At the ML-r²SCAN+rVV10 level, a cubic sodium bromide (100)/hexagonal pentatitanium trisilicide (0001) junction, lattice match 2 (remark: this method failed a lab check) shows an interfacial work of separation of 0.8 J m⁻². At the ML-r²SCAN+rVV10 level, Pm-3m Sc3InN(100) on F-43m NbFeSb(110) (remark: this method failed a lab check) shows an interfacial work of separation of 2.8 J m⁻². According to ML-DFT (r2SCAN), orthorhombic Ag3MgSc4 [Pmmm] has a B0 of 76 GPa. According to ML-r²SCAN+rVV10, the (001) surface of PrSbSe [P4/nmm] has an electron work function of 5.0 eV. At the ML-r²SCAN+rVV10 level, glassy Ge-Se (48 at.% Se, balance Ge) (remark: a learned potential made the glass) shows a formation energy E_f of -0.1 eV per atom. According to ML-r²SCAN with HSE06 band edges, a Br-for-S substitution (Br_S) in tetragonal FSTb [P4/nmm] (remark: further charges may be stable; 4f levels left out) has an E(+/0) - E_VBM of 2.1 eV. According to ML-DFT (r2SCAN), glassy Te-Ge-Si (38 at.% Ge and 15 at.% Si, balance Te) (remark: a learned potential made the glass) has a static dielectric constant of 21. According to ML-r²SCAN on a learned potential's paths, O vacancy migration in pyrochlore Gd2O7Sn2 (ion charge: -2, path: the easiest) has a diffusion energy barrier of 0.8 eV.